These calculated values have been blurred a little, so none is exact

At the approximate HSE06 level, N on O's site next to S on O's site in β-Ga2O3 in C2/m shows a binding energy of the complex (N_O^+1 + S_O^0 → (N_O-S_O)^+1, energy cost of separating the pair) of 1.3 eV. According to approximate HSE06, a C–Si defect pair (C_O–Si_Hf) in m-hafnium oxide has a binding energy of the complex (neutral defects, energy cost of separating the pair) of 2.25 eV. According to approximate HSE06, a Cu–S defect pair (Cu_Ga–S_As) in zinc-blende gallium arsenide in F-43m, No. 216 has a binding energy of the complex (EF at the VBM, energy cost of separating the pair) of 0.4 eV. At the approximate HSE06 level, a Ge–S defect pair (Ge_Ga–S_N) in wurtzite gallium nitride in P6_3mc, No. 186 shows a binding energy of the complex (EF at the CBM, energy cost of separating the pair) of -0.98 eV.